crystal	symmetry	theory	calculated density [g/cc]
orthorhombic ZnAlPOF<sub>6</sub>	Pnma	ML-r²SCAN	3.11
triclinic Ba<sub>2</sub>Mn<sub>3</sub>Si<sub>3</sub>S<sub>5</sub>O<sub>7</sub>	P-1	ML-r2SCAN+U	3.63
Na2Au5Sn3	P-4m2	ML-r²SCAN	10.2
orthorhombic CsMnNdSe<sub>3</sub>	Cmcm	ML-r2SCAN+rVV10	4.97